| crystal | theory | remark | result |
|---|---|---|---|
| In0.875Al0.125As0.9375P0.0625/In0.4375Al0.125Ga0.4375As0.9375P0.0625 on InP(110) | ML-HSE06+SOC | this method failed a lab check | E_v(In0.875Al0.125As0.9375P0.0625) - E_v(In0.4375Al0.125Ga0.4375As0.9375P0.0625) 0.1 eV |
| ZnCdSe (56.25% Zn)/MgSe heterojunction, strained to In0.375Al0.625As (001) | ML-HSE06+SOC | this method failed a lab check | E_v(Zn0.5625Cd0.4375Se) - E_v(MgSe) 0.9 eV |
| AlAs0.25P0.3125Sb0.4375/Hg0.6875Cd0.3125S0.8125Te0.1875 on InP(110) | ML-HSE06+SOC | this method failed a lab check | E_v(AlAs0.25P0.3125Sb0.4375) - E_v(Hg0.6875Cd0.3125S0.8125Te0.1875) 0.3 eV |
| HgMgS (6.25% Hg)/Ge heterojunction, strained to Si0.25Ge0.75 (001) | ML-HSE06+SOC | this method failed a lab check | E_v(Hg0.0625Mg0.9375S) - E_v(Ge) -2.5 eV |
| AlAsP (12.5% P)/AlAsP (68.75% P) heterojunction, strained to GaAs (001) | ML-HSE06+SOC | this method failed a lab check | E_v(AlAs0.875P0.125) - E_v(AlAs0.3125P0.6875) 0.2 eV |
| InAlAs (75% In)/AlAsSb (75% Sb) heterojunction, strained to GaSb (110) | ML-HSE06+SOC | this method failed a lab check | E_v(In0.75Al0.25As) - E_v(AlAs0.25Sb0.75) -0.2 eV |
| In0.1875Al0.3125Ga0.5N/Al0.25Ga0.75N on GaN(0001) | ML-HSE06+SOC | this method failed a lab check | E_v(In0.1875Al0.3125Ga0.5N) - E_v(Al0.25Ga0.75N) 0.2 eV |
| Al0.6875Ga0.3125As0.3125P0.6875/AlAsP (87.5% P) heterojunction, strained to Al0.125Ga0.875P (001) | ML-HSE06+SOC | this method failed a lab check | E_v(Al0.6875Ga0.3125As0.3125P0.6875) - E_v(AlAs0.125P0.875) 0.4 eV |
| Al0.1875Ga0.8125N/In0.1875Al0.0625Ga0.75N on GaN(0001) | ML-HSE06+SOC | this method failed a lab check | E_v(Al0.1875Ga0.8125N) - E_v(In0.1875Al0.0625Ga0.75N) -0.3 eV |
| GaAsP (18.75% P)/HgMgS (25% Hg) heterojunction, strained to GaAs (110) | ML-HSE06+SOC | this method failed a lab check | E_v(GaAs0.8125P0.1875) - E_v(Hg0.25Mg0.75S) 1.7 eV |
| Si0.46875Ge0.53125/Si0.65625Ge0.34375 on Si0.5Ge0.5(001) | ML-HSE06+SOC | this method failed a lab check | E_v(Si0.46875Ge0.53125) - E_v(Si0.65625Ge0.34375) 0.1 eV |
| AlP/AlAs0.3125P0.625Sb0.0625 heterojunction, strained to GaP (001) | ML-HSE06+SOC | this method failed a lab check | E_v(AlP) - E_v(AlAs0.3125P0.625Sb0.0625) -0.6 eV |
| InPSb (43.75% Sb)/In0.8125Al0.1875As0.5Sb0.5 heterojunction, strained to InP (001) | ML-HSE06+SOC | this method failed a lab check | E_v(InP0.5625Sb0.4375) - E_v(In0.8125Al0.1875As0.5Sb0.5) -0.1 eV |
| In0.75Al0.25As/InSb on GaSb(001) | ML-HSE06+SOC | this method failed a lab check | E_v(In0.75Al0.25As) - E_v(InSb) -0.9 eV |
| ZnS0.25Se0.6875Te0.0625/Si0.34375Ge0.5625Sn0.09375 heterojunction, strained to Ge (001) | ML-HSE06+SOC | this method failed a lab check | E_v(ZnS0.25Se0.6875Te0.0625) - E_v(Si0.34375Ge0.5625Sn0.09375) -1.3 eV |
| AlAsSb (50% Sb)/InGaAs (62.5% In) heterojunction, strained to InP (001) | ML-HSE06+SOC | this method failed a lab check | E_v(AlAs0.5Sb0.5) - E_v(In0.625Ga0.375As) -0.1 eV |
| Al0.1875Ga0.8125As0.3125P0.6875/SiGe (28.125% Ge) heterojunction, strained to Si0.75Ge0.25 (001) | ML-HSE06+SOC | this method failed a lab check | E_v(Al0.1875Ga0.8125As0.3125P0.6875) - E_v(Si0.71875Ge0.28125) -0.3 eV |
| InGaAs (37.5% In)/InGaP (68.75% In) heterojunction, strained to GaAs0.875P0.125 (110) | ML-HSE06+SOC | this method failed a lab check | E_v(In0.375Ga0.625As) - E_v(In0.6875Ga0.3125P) 0.6 eV |
| InGaAs (68.75% In)/In0.5625Ga0.4375As0.8125P0.1875 heterojunction, strained to InP (001) | ML-HSE06+SOC | this method failed a lab check | E_v(In0.6875Ga0.3125As) - E_v(In0.5625Ga0.4375As0.8125P0.1875) 0.1 eV |
| In0.5Al0.25Ga0.25As/AlGaSb (18.75% Al) heterojunction, strained to InP (110) | ML-HSE06+SOC | this method failed a lab check | E_v(In0.5Al0.25Ga0.25As) - E_v(Al0.1875Ga0.8125Sb) -1.0 eV |
| In0.4375Al0.5625As/GaSb on AlAs0.125Sb0.875(110) | ML-HSE06+SOC | this method failed a lab check | E_v(In0.4375Al0.5625As) - E_v(GaSb) -0.8 eV |
| GaAsSb (62.5% Sb)/In0.25Al0.75As0.1875Sb0.8125 heterojunction, strained to GaSb (001) | ML-HSE06+SOC | this method failed a lab check | E_v(GaAs0.375Sb0.625) - E_v(In0.25Al0.75As0.1875Sb0.8125) 0.3 eV |
| GaAs0.375Sb0.625/GaAs0.8125Sb0.1875 on GaAs(001) | ML-HSE06+SOC | this method failed a lab check | E_v(GaAs0.375Sb0.625) - E_v(GaAs0.8125Sb0.1875) 0.5 eV |
| GaAsSb (56.25% Sb)/SiGe (40.625% Ge) heterojunction, strained to InP (001) | ML-HSE06+SOC | this method failed a lab check | E_v(GaAs0.4375Sb0.5625) - E_v(Si0.59375Ge0.40625) 0.1 eV |
| InP/InGaAs (37.5% In) heterojunction, strained to GaAs (001) | ML-HSE06+SOC | this method failed a lab check | E_v(InP) - E_v(In0.375Ga0.625As) -0.4 eV |
| Zn0.9375Cd0.0625S0.375Se0.625/GeSn (12.5% Sn) heterojunction, strained to GaAs (110) | ML-HSE06+SOC | this method failed a lab check | E_v(Zn0.9375Cd0.0625S0.375Se0.625) - E_v(Ge0.875Sn0.125) -2.0 eV |
| InAlAs (75% In)/In0.3125Al0.5625Ga0.125Sb heterojunction, strained to In0.25Al0.75Sb (001) | ML-HSE06+SOC | this method failed a lab check | E_v(In0.75Al0.25As) - E_v(In0.3125Al0.5625Ga0.125Sb) -0.3 eV |
| GaAsSb (31.25% Sb)/GaAsP (18.75% P) heterojunction, strained to InP (001) | ML-HSE06+SOC | this method failed a lab check | E_v(GaAs0.6875Sb0.3125) - E_v(GaAs0.8125P0.1875) 0.2 eV |
| SiGe (40.625% Ge)/In0.5625Al0.125Ga0.3125As heterojunction, strained to GaAs (001) | ML-HSE06+SOC | this method failed a lab check | E_v(Si0.59375Ge0.40625) - E_v(In0.5625Al0.125Ga0.3125As) 0.0 eV |
| AlAsSb (93.75% Sb)/In0.5625Ga0.4375As0.8125P0.1875 heterojunction, strained to In0.75Al0.25As (001) | ML-HSE06+SOC | this method failed a lab check | E_v(AlAs0.0625Sb0.9375) - E_v(In0.5625Ga0.4375As0.8125P0.1875) 0.3 eV |
| SiGe (93.75% Ge)/SiGe (3.125% Ge) heterojunction, strained to Si0.25Ge0.75 (001) | ML-HSE06+SOC | this method failed a lab check | E_v(Si0.0625Ge0.9375) - E_v(Si0.96875Ge0.03125) 0.6 eV |
| InAs/Al0.375Ga0.625Sb on In0.125Al0.875Sb(001) | ML-HSE06+SOC | this method failed a lab check | E_v(InAs) - E_v(Al0.375Ga0.625Sb) -0.4 eV |